Estimates, from a fitted model

Each compound, then its ML-estimated elastic constant C33 [gigapascals]
Sr0.0008Ca0.01Mg0.0092Mn0.98CO3 | 130
GeBi4S7 (P-3m1) | 58
Bi$_{0.99}$Mn$_{0.01}$ | 40.8
In$_2$Mg | 67
Ge2N | 150
H$_2$N | 26.5
Sn$_6$ZnCl$_3$F$_{11}$ | 42.1
Tm1.4Mn0.6O3 | 255